Machine-learning estimates for materials that may not exist.

Formula, Space group, System, Theory, Remark, Result
C20F22Cl2N2O6ZnS2, P-1, -, ML-HSE06, -, estimated Eg 3.59 eV
Na6Mg35Cu3Se7, R-3m, -, ML-r2SCAN, -, estimated Eg 0.00 eV
amorphous Fe46Y32Si22 oxide, -, -, ML-r2SCAN+rVV10, a learned potential made the glass, Young's modulus 95 GPa
Ge30Si21Se49 glass, -, -, an ML model of a learned potential, -, mass density (ρ) 3.90 g/cm³
NaNdS2, R-3m, -, ML-r2SCAN, without LO-TO splitting, ω_max(Γ) 264 cm⁻¹
NaCa3PuO6, R-3c, -, ML-HSE06, -, ion-clamped dielectric constant 3.66
Co2Ni5, P63/mmc, (0001) slab, ML-RPBE, -, RPBE-calculated adsorption energy E_ads for CO -1.34 eV
HfIr3Ag4, P63/m, -, ML-r2SCAN, -, G-modulus 60 GPa
iodine in gold at 550 K, -, -, ML-r2SCAN, -, grain boundary segregation free energy -0.71 eV
Cu15Se8, P3m1, (0001) slab, ML-r2SCAN, -, E_surf 0.15 J m⁻²
Ba2VN3, Cmce, "silicon at the vanadium position, growth conditions most conducive to defect formation", ML-r2SCAN with HSE06 band edges, further charges may be stable, defect formation energy at mid-gap 0.32 eV
Ge6Te39Se55 glass, -, -, ML-r2SCAN, a learned potential made the glass, ε(0) 19.5
Ag14AuSe2F9, P-1, -, ML-HSE06, -, estimated Eg 0.72 eV
ordered Ga0.75Sc0.25N, Pm, -, "ML-r2SCAN, quasi-harmonic to first order", -, direction-averaged linear expansion coefficient αL(300 K) computed with the r2SCAN functional 3.8 ppm/K
Li2PtF6 (lithium hexafluoroplatinate(IV)), P42/mnm, "V_{Pt} migration, ion charge: 1, path: the easiest", ML-r2SCAN on a learned potential's paths, -, migration energy 2.32 eV
LiLuO2, I41/amd, (001) slab, ML-r2SCAN, -, ionization potential 4.22 eV